Output of a DFT surrogate for real and hypothetical materials (not calculations).

Ta4Cu2O11 (space group R-3c) by ML-r2SCAN+U+rVV10 => estimated band gap 2.17 eV
Pu2CdBa3O9 (space group P321) by ML-r2SCAN => mean lattice thermal conductivity with one isotope of each element at 300 K by the Boltzmann equation in r2SCAN 1.55 W/(m K)